# Neural-network predictions for possibly hypothetical materials (not first-principles results)

Formula & Space group & Theory & Result \\
\hline
C20H15ClO & P-1 & ML-r2SCAN+rVV10 & splitting of the top two valence bands 0.04 eV \\
Zn$_{3}$Sn$_{4}$ & #139 & ML-r2SCAN & lowest plasmon frequency 13 eV \\